formula	symmetry	theory	remark	result
non-crystalline Ge-Pb-La-Ti-O (cation ratio Ge:Pb:La:Ti = 70:16:10:4)	-	ML-r2SCAN+rVV10	a learned potential made the glass	mass density 5.05 g cm⁻³
cubic AlAs(110) on top of orthorhombic ZrSi2(010)	-	ML-r2SCAN+rVV10	this method failed a lab check	work per unit area to separate the interface into two free surfaces 1.95 J/m^2
Hf8O13	P6_1, No. 169	ML-r2SCAN+U, with HSE06's ε∞	-	static relative permittivity 24.1
amorphous Co54B26Ti9Zr11	-	ML-r2SCAN meta-GGA	a learned potential made the glass	formation energy per atom (E_form) -0.19 eV/atom